Estimates, from a fitted model

Rb0.1K0.9YGeS4's ML-estimated band gap is 3.20 electron-volts.
We study K0.3Rb0.7SnI3, whose ML-estimated band gap is 1.69 eV.